ML estimates for real and hypothetical materials (not simulated directly):

Task: estimate the ML-r2SCAN result for the CeIrGa(121) surface (Pnma, orthorhombic).
Answer: E_vac − E_F 3.33 eV